We used a machine-learned model to estimate what the named method would give for every value below; these are not calculations or measurements. Some random noise has been added.

In this work, the segregation energy (energy change on moving the dopant from inside the semiconductor to its most stable interface site) for Te substituting for Si at the boundary between Si(001) and a film of amorphous Zr0.6Tm0.4O1.54N0.17 (remark: an idealized interface; a learned potential made the glass) at the ML-r2SCAN level is -1.5 eV.
Next is an extra Mo atom between lattice sites at the interface of Ge(110) with an overlayer of Ag (fcc) (remark: an idealized interface), where ML-r2SCAN puts the segregation energy per atom (most stable interface position minus a position inside the semiconductor) at about -1.44 eV.
Next is the Mg-on-Si substitution sitting between the Ta (bcc) film and the Si(110) surface (remark: an idealized interface), where ML-r2SCAN puts the segregation energy (final minus initial energy as the dopant leaves the semiconductor interior for the best interface site) at about -2.1 eV.
Based on ML-r2SCAN, the segregation energy (final minus initial energy as the dopant leaves the semiconductor interior for the best interface site) for the V3Si/Si(110) interface with an interstitial Ru atom (remark: an idealized interface) is estimated at -2.3 eV.
